# Values estimated by a neural network for real and hypothetical materials (not first-principles results)

We ran ML-r2SCAN+rVV10 on amorphous Ca0.7Y0.2Zr0.1O1.2 (remark: a learned potential made the glass) and found that its Young's modulus E is 82 GPa.
When amorphous As33Si24Te22S21 is calculated with ML-r2SCAN+rVV10 (remark: a learned potential made the glass), the Young's modulus E is 20.6 GPa.
We ran ML-r2SCAN+rVV10 on amorphous In0.67Hf0.33O1.665 (remark: a learned potential made the glass) and found that its Young's modulus E is 117 GPa.
We ran ML-r2SCAN+rVV10 on amorphous Ta0.46Hf0.41Al0.13O2.165 (remark: a learned potential made the glass) and found that its Young's modulus E is 117 GPa.
We ran ML-r2SCAN+rVV10 on amorphous Al0.58Si0.42OxNy (N/(N+O) = 0.12) (remark: a learned potential made the glass) and found that its Young's modulus E is 128 GPa.
When amorphous As40In13S30Sb17 is calculated with ML-r2SCAN+rVV10 (remark: a learned potential made the glass), the Young's modulus E is 33.5 GPa.
We ran ML-r2SCAN+rVV10 on amorphous Si–H (93 at.% Si and 7 at.% H, 2.144 g/cc) (remark: a learned potential made the glass) and found that its Young's modulus E is 101 GPa.
We ran ML-r2SCAN+rVV10 on amorphous Hf0.63Zr0.24Al0.13O1.935 (remark: a learned potential made the glass) and found that its Young's modulus E is 149 GPa.
When amorphous Ge72Al18Si10 oxynitride with 23% N is calculated with ML-r2SCAN+rVV10 (remark: a learned potential made the glass), the Young's modulus E is 86 GPa.
When amorphous Co56Fe24B16Si4 is calculated with ML-r²SCAN (remark: a learned potential made the glass; the modulus is about 15% above a fully relaxed glass's), the Young's modulus E is 174 GPa.
We ran ML-r2SCAN+rVV10 on amorphous Ta0.81Si0.19O2.405 (remark: a learned potential made the glass) and found that its Young's modulus E is 85 GPa.
When amorphous Si42W29Zn26In3 oxide is calculated with ML-r2SCAN+rVV10 (remark: a learned potential made the glass), the Young's modulus E is 49.0 GPa.
When amorphous Ga7Se63Ta13Te17 is calculated with ML-r2SCAN+rVV10 (remark: a learned potential made the glass), the Young's modulus E is 22.4 GPa.
We ran ML-r2SCAN+rVV10 on amorphous As6Si6Se52S36 (remark: a learned potential made the glass) and found that its Young's modulus E is 10.9 GPa.
We ran ML-r2SCAN+rVV10 on amorphous As18Te66S16 (remark: a learned potential made the glass) and found that its Young's modulus E is 18.6 GPa.
When amorphous Hf0.76Sc0.15Ta0.09O1.97 is calculated with ML-r2SCAN+rVV10 (remark: a learned potential made the glass), the Young's modulus E is 145 GPa.